Sr2(BO3)Br (P-3m1) was studied in ML-hybrid DFT (HSE06), where its predicted band gap equals 5.2 eV.
a Cu3Au(111)/ZrC(110) stack was studied in ML-r²SCAN+rVV10 (remark: this method failed a lab check), where its work of separation W_sep equals 3.2 J m-2.